MgAlON [R3m] / ML-r²SCAN / predicted band gap E_g: 3.79 eV